According to ML-r²SCAN, the (010) facet of AgGaSnO2 (No. 29) has a surface energy σ of 0.39 J m⁻².
According to ML-r2SCAN+rVV10, Fe(110) on LaB6(111) (calcium hexaboride structure) (remark: this method failed a lab check) has an ideal work of separation of 2.92 J m⁻².